Surrogate-model predictions for known or invented materials (not calculations):

Formula & Symmetry & System & Theory & Surface energy [J/m²] \\
\hline
DyBi$_{2}$O$_{4}$Cl & P4/mmm & (101) facet & ML-r²SCAN & 0.65 \\